Rough figures, taken from calculations and perturbed at random

Formula & Symmetry & System & Method & Remark & Energy barrier for diffusion (excluding formation) (within the (0 0 1) plane) [eV] \\
\hline
ZrO2 & P42/nmc & +3 state of vacancy-mediated F_O (V_O partner), tetragonal & approximate HSE06 & The guest and the vacancy have formal charges of one sign, so they may repel, and be kept together only by the definition & 1.02 \\